# Estimates from a network trained on simulations for possibly hypothetical materials (not first-principles results)

We ran ML-hybrid DFT (HSE06) on the (001) facet of NiTeO3 (nickel tellurite) [Pnma] (from the bulk band edges) and found that its E_vac − E_VBM is 6.20 eV.
When Na8Bi2Te [C2] is calculated with ML-DFT (r2SCAN), the electronic dielectric permittivity εel (r2SCAN meta-GGA) is 7.77.
We ran ML-DFT (r2SCAN) on the amorphous HfO2–Zr3Rh interface (remark: a learned potential made the glass) and found that its unrelaxed work of adhesion is 3.51 J m-2.
When Mo (110) on a BaO (001) substrate is calculated with ML-r2SCAN+rVV10 with HSE06 band edges, the n-type SBH is 0.49 eV.
When ErSi [Cmcm] is calculated with ML-DFT (r2SCAN), the electrical resistivity at 300 K is 21.5 uOhm cm.
We ran ML-DFT (r2SCAN) on the (221) facet of Hf2GeN4 [Cmmm] and found that its vacuum work function is 4.51 eV.
When TlAcF4 [C2] is calculated with ML-DFT (r2SCAN), the me* is 0.83 m_0.
We ran ML-DFT (r2SCAN) on Y2Hf4Ni2AgPt11 [C2/m] and found that its formation energy from the elements is -1.01 eV atom⁻¹.
We ran ML-r2SCAN+rVV10 with HSE06 band edges on Na on S's site in Na3Sc3TeS8 [R-3m] (remark: further charges may be stable) and found that its transition level ε(+1/0) measured from the VBM is 1.48 eV.
We ran ML-DFT (r2SCAN) on ZrPr3Pt8 [R3m] and found that its plasma frequency ωp is 3.20 eV.
When the amorphous P2O5/single-layer MoSe2 interface is calculated with ML-r2SCAN with hybrid band edges (remark: a learned potential made the glass; this method failed a lab check), the electron barrier from MoSe2 into P2O5 is 2.09 eV.
We ran ML-DFT (r2SCAN) on Y2Ge2O7 (yttrium pyrogermanate) [P4_32_12] and found that its average linear thermal expansion coefficient at 300 K is 4.2 ppm/°C.